ML-r2SCAN meta-GGA gives K7Mg4Sc3Se7S22 (P1) a bulk modulus of 23 GPa. ML-r2SCAN+rVV10 gives the (10-1) face of monoclinic La4BiAsS2 (P2/m) a surface energy per unit area of 0.7 J m-2. ML-r2SCAN+rVV10 with HSE06 band edges predicts that a monoclinic In2Ge2O7 (010)/rhombohedral NaYS2 (0001) junction has a ΔEv (In2Ge2O7 relative to NaYS2) of -1.7 eV. ML-r2SCAN meta-GGA gives the (0001) face of trigonal MgMn3PPd3 (P-3m1) a work function Φ of 4.1 eV. ML-r2SCAN+rVV10 with HSE06 band edges gives WSe2 monolayer contacted by TaS2 (remark: this method failed a lab check) a ΦBn of 1.9 eV. ML-r2SCAN meta-GGA gives triclinic MgZnSi (P-1) (remark: without LO-TO splitting) a highest optical phonon frequency at Γ of 332 cm^-1. ML-r2SCAN with HSE06 band edges predicts that Ge vacancy in MgGeP2 (I-42d) (in the growth that favours it most) (remark: further charges may be stable) has a formation energy for EF in the middle of the band gap of 2.1 eV. ML-r2SCAN+rVV10 predicts that bilayer CdAlCl4 (remark: this method failed a lab check) has a separation work of 0.17 J m-2. ML-r2SCAN meta-GGA predicts that dilute-limit Ag incorporation in cubic Ir (Fm-3m) has an enthalpy of dissolution of the solute from its elemental form of 1.6 eV. ML-r2SCAN meta-GGA gives Cl-doped Au at 500 K an intergranular segregation free energy of -0.5 eV. ML-r2SCAN+rVV10 with HSE06 band edges gives a rhombohedral BaSnF6 (11-20)/tetragonal AlGaAs2 (100) [zincblende (110)] junction a ΔEv (BaSnF6 relative to AlGaAs2) of -6.4 eV. ML-r2SCAN+rVV10 with HSE06 band edges predicts that In (101) bonded to KBr (001) has a ΦBn of 2.3 eV. ML-r2SCAN+rVV10 gives Tl (0001) bonded to MgWO4 (010) (remark: this method failed a lab check) a work of interfacial separation per unit area of 0.4 J m-2. ML-r2SCAN+rVV10 predicts that orthorhombic Zn2AsBr (Pna21) has a formation enthalpy of -0.5 eV per atom. ML-r2SCAN meta-GGA predicts that the V_{Ac}^0 defect in triclinic Ac4Ga3S6NCl6 (P-1) (at the Ac-rich extreme) has an energy of formation of 9.3 eV. ML-HSE06 hybrid DFT predicts that rhombohedral K3Ba2Ca3P3Pb3O17 (R3) has an ε_inf of 3.2. ML-HSE06 hybrid DFT predicts that tetragonal ScMoPtO (P4/nmm) has a predicted VBM–CBM gap of 0.0 eV. ML-r2SCAN meta-GGA gives dilute-limit Ir incorporation in cubic Cu (Fm-3m) an enthalpy of dissolution of the solute from its elemental form of 0.3 eV. ML-r2SCAN with HSE06 band edges predicts that a Ni2In3/AlP (001) stack (remark: this method failed a lab check) has a ΦBn of 0.8 eV. ML-HSE06 hybrid DFT gives monoclinic Li3Hg3Dy5O12 (Pm) a static dielectric constant κ of 12. ML-r2SCAN meta-GGA gives monoclinic CuWO3 (Cm) a bulk modulus of 123 GPa. ML-r2SCAN+U and HSE06 predicts that TlVP3 (P-1) has an ε_inf of 14. ML-r2SCAN meta-GGA gives the (201) face of orthorhombic Al3Co6B4Pt3 (Pnma) a surface energy per unit area of 2.1 J m-2. ML-r2SCAN+rVV10 predicts that monoclinic Cu2GeSe3 (010) on a cubic Au (100) substrate (remark: this method failed a lab check) has an interface separation energy of 1.3 J m-2. ML-r2SCAN meta-GGA gives cubic ZrCoNiZn (F-43m) a rigidity modulus of 66 GPa. ML-r2SCAN meta-GGA predicts that Pt3Sr on amorphous Al2O3 (remark: a learned potential made the glass; this method failed a lab check) has an effective work function of 3.8 eV. ML-r2SCAN meta-GGA gives rhombohedral Y20Zn6Co8Cu3Rh9 (R-3) a free-carrier plasma frequency of 1.7 eV. ML-r2SCAN+rVV10 predicts that monoclinic Al2O3 (100) on a tetragonal CdSnP2 (100) substrate (remark: this method failed a lab check) has an interface separation energy of 0.3 J m-2. ML-r2SCAN+rVV10 gives Sr (001) bonded to WB (110) (remark: this method failed a lab check) a work of interfacial separation per unit area of 1.9 J m-2. ML-HSE06 hybrid DFT gives the (22-1) face of monoclinic BAg(CO3)2 (C2/c) (from the bulk band edges) an ionization potential of 8.0 eV. ML-HSE06 hybrid DFT gives the Se_{i} defect in monoclinic Zn4Se(SbSe4)2 (P21/c) (remark: further charges may be stable) a (+/0) level relative to the valence band maximum of 0.4 eV. ML-DD-RSH-CAM gives Sb vacancy in CsGa11Sb12 (C2) (remark: further charges may be stable) a (+/0) level relative to the valence band maximum of 0.3 eV.